NiPb on amorphous HfO2 with 7 O/nm² between them
functional: ML-DFT-r2SCAN
remark: a learned potential made the glass
unrelaxed work of separation: 2.0 J m-2

zirconia covered by crystalline Ti3Zn
functional: ML-DFT-r2SCAN
remark: a learned potential made the glass
unrelaxed work of separation: 4.4 J m-2

largely disordered TaSr on amorphous HfO2
functional: ML-DFT-r2SCAN
remark: a learned potential made the glass
unrelaxed work of separation: 3.2 J m-2

hafnium silicate covered by Sc3Pd
functional: ML-DFT-r2SCAN
remark: a learned potential made the glass
unrelaxed work of separation: 3.2 J m-2